Machine-learning estimates, not calculations

The C_{i}-Na_{i} complex in α-quartz SiO2 (P3_221) was studied in ML-predicted HSE (remark: shallow levels aren't counted), where its acceptor ionization energy (0/-) equals 4.47 eV.
Within estimated HSE, the N_{O}-Na_{Zr} complex in monoclinic ZrO2 (P2_1/c) is found to have a pairing energy (N_{O}[-] + Na_{Zr}[3-] ⇌ (N_{O}–Na_{Zr})[4-], isolated defects minus complex) of -0.9 eV.
Within estimated HSE, Mg on Al's site next to Mo on Al's site in α-Al2O3 (R-3c) (remark: shallow levels aren't counted) is found to have a donor ionization energy (+/0) of 5.01 eV.
Within surrogate HSE, the N_{O}-P_{Ga} complex in beta-Ga2O3 is found to have a pairing energy (N_{O}[+] + P_{Ga}[2+] ⇌ (N_{O}–P_{Ga})[3+], isolated defects minus complex) of -0.61 eV.
Within surrogate HSE, the Sn_{Al}-O_{i} complex in AlN (remark: shallow levels aren't counted) is found to have a (+/-) thermodynamic transition level below the conduction band edge of 3.2 eV.
The Na_{Ti}-Y_{Ti} complex in anatase TiO2 was studied in ML-estimated HSE, where its pairing energy (Na_{Ti}[+] + Y_{Ti}[0] ⇌ (Na_{Ti}–Y_{Ti})[+], isolated defects minus complex) equals 0.38 eV.
Within estimated HSE, the N_{C}-O_{Si} complex in 4H-SiC (P6_3mc) is found to have a pairing energy (N_{C}[+] + O_{Si}[+] ⇌ (N_{C}–O_{Si})[2+], isolated defects minus complex) of 0.45 eV.
The In_{Si}-N_{i} complex in Si was studied in ML-HSE, where its pairing energy (neutral pair from neutral constituents, isolated defects minus complex) equals 1.45 eV.
Within ML-estimated HSE, the Fe_{Hf}-Lu_{Hf} complex in baddeleyite-type HfO2 is found to have a pairing energy (Fe_{Hf}[+] + Lu_{Hf}[+] ⇌ (Fe_{Hf}–Lu_{Hf})[2+], isolated defects minus complex) of 0.23 eV.
The Nb_{In}-H_{i} complex in InP was studied in estimated HSE, where its pairing energy (Nb_{In}[0] + H_{i}[+] ⇌ (Nb_{In}–H_{i})[+], isolated defects minus complex) equals 0.71 eV.
The C_{B}-Hf_{B} complex in hexagonal BN was studied in ML-predicted HSE, where its pairing energy (C_{B}[0] + Hf_{B}[+] ⇌ (C_{B}–Hf_{B})[+], isolated defects minus complex) equals 0.74 eV.
The C_{i}-Li_{i} complex in GaN was studied in surrogate HSE, where its pairing energy (C_{i}[0] + Li_{i}[+] ⇌ (C_{i}–Li_{i})[+], isolated defects minus complex) equals 0.61 eV.